Output of a DFT surrogate

Formula  Space group  Case  Theory  Remark  Formation energy with the Fermi level at midgap [eV]
RhBiSe  P2_13, No. 198  fluorine-on-selenium substitution (F_{Se}), optimal growth conditions for forming the defect  ML-r2SCAN with HSE06 band edges  further charges may be stable  1.32